Neural-network predictions for real and hypothetical materials:

At the ML-r²SCAN level, La2InCu3Sn4 (space group P-4m2) shows an unscreened Drude plasma energy of 2.7 eV.
According to ML-r²SCAN, VCrMo2 (space group Fm-3m) has an unscreened Drude plasma energy of 6.6 eV.
According to ML-r²SCAN, Mn$_{3}$NiP$_{2}$ (space group #26) has an unscreened Drude plasma energy of 1.4 eV.
At the ML-r²SCAN level, CaAuGeSi2 (space group I4mm) shows an unscreened Drude plasma energy of 5.2 eV.
According to ML-r²SCAN, AgCaPd$_{3}$Rh$_{2}$Sr$_{5}$Zn$_{2}$ (space group #59) has an unscreened Drude plasma energy of 2.9 eV.
According to ML-r²SCAN, S$_{6}$SiTa$_{3}$ (space group #193) has an unscreened Drude plasma energy of 2.4 eV.
According to ML-r²SCAN, Rh$_{4}$TaV$_{3}$ (space group #47) has an unscreened Drude plasma energy of 4.1 eV.
According to ML-r2SCAN+rVV10, Pd4GeBi2Sb (space group I4/mmm) has an unscreened Drude plasma energy of 6.3 eV.
According to ML-r²SCAN, CuGa$_{7}$Sr$_{2}$ (space group #115) has an unscreened Drude plasma energy of 4.8 eV.
At the ML-r²SCAN level, AlFe$_{6}$Si (space group #225) shows an unscreened Drude plasma energy of 5.1 eV.
According to ML-r²SCAN, B$_{4}$Rh$_{4}$Y (space group #86) has an unscreened Drude plasma energy of 2.7 eV.
At the ML-r²SCAN level, Ag$_{6}$Ca$_{6}$Cu (space group #71) shows an unscreened Drude plasma energy of 4.6 eV.
According to ML-r²SCAN, Ti3Rh4Ge (space group R-3m) has an unscreened Drude plasma energy of 2.8 eV.
According to ML-r²SCAN, L21 HfMnRh$_{2}$ has an unscreened Drude plasma energy of 4.1 eV.
At the ML-r²SCAN level, TmNiAl4 (space group Cmcm) shows an unscreened Drude plasma energy of 4.5 eV.
At the ML-r²SCAN level, Al$_{4}$Au$_{8}$In$_{9}$Ni$_{4}$Rh$_{8}$ (space group #160) shows an unscreened Drude plasma energy of 4.5 eV.
At the ML-r²SCAN level, Al$_{2}$Au$_{3}$Sn$_{2}$ (space group #12) shows an unscreened Drude plasma energy of 5.7 eV.
According to ML-r²SCAN, Cu$_{3}$RuZn$_{10}$Zr$_{4}$ (space group #59) has an unscreened Drude plasma energy of 2.7 eV.
According to ML-r²SCAN, Hf4CrSi13As7 (space group P4/mcc) has an unscreened Drude plasma energy of 2.9 eV.
At the ML-r²SCAN level, Br$_{3}$OTi$_{3}$ (space group #217) shows an unscreened Drude plasma energy of 1.0 eV.
According to ML-r2SCAN+rVV10, Co$_{2}$MoNbS$_{6}$ (space group #194) has an unscreened Drude plasma energy of 1.5 eV.
According to ML-r²SCAN, Gd$_{7}$HfPd$_{9}$Rh$_{3}$Y$_{2}$ (space group #87) has an unscreened Drude plasma energy of 3.3 eV.
According to ML-r²SCAN, La4Ag2Zn (space group R-3m) has an unscreened Drude plasma energy of 2.8 eV.
At the ML-r²SCAN level, Co$_{6}$Ge$_{10}$Li$_{14}$Y$_{3}$Zn$_{3}$ (space group #156) shows an unscreened Drude plasma energy of 2.5 eV.
According to ML-r²SCAN, Pt2In3Au2 (space group C2/m) has an unscreened Drude plasma energy of 6.0 eV.
According to ML-r²SCAN, Mn$_{14}$NbZr (space group #65) has an unscreened Drude plasma energy of 2.5 eV.
According to ML-r²SCAN, TaSn (space group P-6m2) has an unscreened Drude plasma energy of 3.9 eV.
At the ML-r²SCAN level, Al$_{6}$Nb (space group #139) shows an unscreened Drude plasma energy of 4.5 eV.
At the ML-r²SCAN level, Bi$_{3}$MgPd$_{4}$Sr$_{2}$ (space group #115) shows an unscreened Drude plasma energy of 3.9 eV.
According to ML-r²SCAN, Cu$_{2}$In$_{2}$P$_{4}$Pd$_{2}$Ru$_{3}$ (space group #129) has an unscreened Drude plasma energy of 3.5 eV.
At the ML-r²SCAN level, Au$_{2}$TiZn (space group #225) shows an unscreened Drude plasma energy of 4.7 eV.
At the ML-r²SCAN level, Ni$_{3}$RhSc$_{2}$ (space group #194) shows an unscreened Drude plasma energy of 3.2 eV.